Neural-network predictions for known or invented materials (not simulated directly):

melt-quenched amorphous Ga₃₂Ge₃₅Se₃₃; ML-r²SCAN+rVV10 (remark: a learned potential made the glass); density: 5.04 g/cm³
actinium gadolinium iron bromide AcGdFe₂Br₁₂ [Cmm2]; ML-HSE; predicted band gap: 2.89 eV
melt-quenched amorphous As₁₉Ge₄₇Te₃₄; ML-r²SCAN+rVV10 (remark: a learned potential made the glass); formation energy: 0.09 eV/atom
crystalline PdW on amorphous HfO2 with 2 O/nm² between them; ML-r²SCAN (remark: a learned potential made the glass; this method failed a lab check); effective work function: 4.49 eV
potassium beryllium phosphide KBeP [P6₃/mmc], interstitial K, at the chemical potential limit most favorable to the defect; ML-r²SCAN with HSE06 band edges (remark: further charges may be stable); formation energy with Fermi level in mid gap: 3.02 eV
bilayer of MnAgP₂Se₆; ML-r²SCAN+rVV10 (remark: this method failed a lab check); work of separation: 0.267 J/m²
lutetium zinc manganese oxide Lu₂ZnMnO₆ [P2₁/c], absolute temperature 300 K; ML-r²SCAN+U; isotopically pure lattice thermal conductivity: 4.7 W/(m K)
largely disordered SnZr–a-ZrO₂ interface; ML-r²SCAN (remark: a learned potential made the glass); unrelaxed work of separation: 2.28 J/m²
SnSc4Se7 [P-3m1]; ML-r²SCAN+rVV10; hole mass: 0.56 m_e
Cs₃HfCr₅Ge₃Sb₄ [I4/mmm]; ML-r²SCAN; plasma frequency: 2.21 eV
scandium tantalum ruthenium silicide Sc₂TaRu₅Si₂ [C222₁]; ML-r²SCAN+rVV10; formation energy: -0.77 eV per atom
La₁₅Al₃Fe₂₆Co₆ intermetallic [P3̄m1], (112̄0)-oriented surface; ML-LDA; work function: 3.20 eV